formula	symmetry	theory	lowest plasma frequency [eV]
Ca1 Sn9 Y2	P4/mmm	ML-DFT (r2SCAN)	6.31